Estimates, from a fitted model

Each compound, then its ML-estimated volume per atom V₀ [Å³/atom]
Ta3Au4 = 17.26
Ce3Cu4Ge4 = 19.14
CdH10C3SBr2O2 = 12.54
Cs2Bi2Pd = 40.5
CsLaMgS3 = 29.6
Hf2P2Pt (P6_3/mmc) = 16.63
CdMn6Ge6 = 15.02
H3Sn5Br2N = 23.1